Estimated by a model fitted to DFT

monoclinic HfO2 in P21/c, Sr on Hf's site next to interstitial vanadium (V, which isn't a vacancy) by surrogate HSE06 hybrid DFT (remark: shallow levels aren't counted) → trap level E_t − E_v (3+/+) 0.46 eV
HfZrO4 in Pc, aluminum substituting for zirconium next to sodium substituting for zirconium, ordered mixed crystal by estimated HSE06 hybrid DFT → complex binding energy for (Al_Zr-Na_Zr)[0] formed from Al_Zr[0] + Na_Zr[0] (positive if bound) 1.39 eV
anatase TiO2 in I41/amd, oxygen-vacancy-assisted migration of oxygen-site bromine, +3 charge state by ML-HSE06 hybrid DFT → migration barrier 2 eV
theta-Al2O3 in C2/m, yttrium substituting for aluminum next to zirconium substituting for aluminum by ML-HSE06 hybrid DFT → complex binding energy for (Y_Al-Zr_Al)[0] formed from Y_Al[0] + Zr_Al[0] (positive if bound) 0.26 eV
4H-SiC, indium substituting for carbon next to lithium substituting for silicon by ML-estimated HSE06 hybrid DFT → complex binding energy for Fermi energy at the conduction band edge (positive if bound) -0.4 eV
ZrSiO4 in I41/amd, Te migration by the vacancy mechanism, zircon-type, on O's site, paired with a vacancy of O, charge -2 by surrogate r2SCAN meta-GGA → migration barrier 4.33 eV
wurtzite GaN in P63mc, As on N's site next to Ga on N's site by ML-estimated HSE06 hybrid DFT (remark: shallow levels aren't counted) → trap level E_t − E_v (2+/+) 1.31 eV
Si2N2O in Cmc21, barium substituting for silicon next to phosphorus substituting for silicon by ML-HSE06 hybrid DFT → complex binding energy for neutral defects (positive if bound) 4.85 eV
Co in P63/mmc, C migration by the vacancy mechanism, hcp, on Co's site, paired with a vacancy of Co by surrogate r2SCAN meta-GGA → migration barrier 0.93 eV
β-Ga2O3, silver substituting for gallium next to fluorine substituting for oxygen by ML-estimated HSE06 hybrid DFT → complex binding energy for (Ag_Ga-F_O)[−] formed from Ag_Ga[2−] + F_O[+] (positive if bound) 1.5 eV
A-type La2O3, germanium substituting for lanthanum next to phosphorus substituting for lanthanum by ML-HSE06 hybrid DFT (remark: shallow levels aren't counted) → trap level E_t − E_v (+/−) 3.76 eV
2H-WSe2 in P63/mmc, N on Se's site next to interstitial Mn by ML-predicted HSE06 hybrid DFT (remark: shallow levels aren't counted) → trap depth E_c − E_t (+/0) 0.21 eV
wurtzite ZnO in P63mc, potassium substituting for zinc next to strontium substituting for zinc by ML-estimated HSE06 hybrid DFT (remark: shallow levels aren't counted) → trap level E_t − E_v (+/−) 0.33 eV
quartz (SiO2) in P3221, fluorine substituting for oxygen next to yttrium substituting for silicon by ML-estimated HSE06 hybrid DFT → complex binding energy for Fermi energy at mid-gap (positive if bound) 2.81 eV
2H-WS2 in P63/mmc, magnesium substituting for tungsten next to selenium substituting for sulfur by ML-estimated HSE06 hybrid DFT → complex binding energy for (Mg_W-Se_S)[−] formed from Mg_W[−] + Se_S[0] (positive if bound) 0.2 eV
diamond-cubic Si in Fd-3m, diffusion of interstitial platinum, +1 charge state by estimated r2SCAN meta-GGA → migration barrier 0.36 eV